Estimated by a model fitted to DFT

β-gallium oxide, complex of a niobium dopant on a gallium site and a tin dopant on a gallium site / ML-estimated hybrid DFT (HSE06) (remark: shallow levels aren't counted) / transition level above valence band (+3/+2) 2.46 eV
monoclinic HfO2 [P21/c], Nb on Hf's site next to interstitial Cu / ML-predicted hybrid DFT (HSE06) (remark: shallow levels aren't counted) / transition level below conduction band (+2/+1) 2.26 eV